Rough figures, taken from calculations and perturbed at random.

Using approximate r2SCAN, we find that the segregation energy per defect for a (11-24) grain boundary in Ru with interstitial S at site 3 is -2.8 eV.
The approximate r2SCAN (VASP, on a learned potential's structure, cutoff ev: 450, mesh ang: 32) functional places the segregation energy per defect for a Σ11(113) Ir GB with O inserted interstitially at position 1 at about -1.4 eV.
Next is the Ru (10-12) GB with O interstitials at sites 1 and 3, where approximate r2SCAN puts the segregation energy per defect at -1.9 eV.
As for the C-decorated Mo Σ5(310) grain boundary (one C in void 1, one substituting for Mo at the compressed site), the segregation energy per defect with approximate LDA (VASP, on a learned potential's structure, mesh ang: 48) comes out at about -1.58 eV.
According to approximate r2SCAN, the segregation energy per defect for the Cu Σ11(332) grain boundary with S substituted at the tight site equals about -0.93 eV.
With approximate r2SCAN, the segregation energy per defect for a Σ13(510) grain boundary in W with B in hole 1 is -4.51 eV.
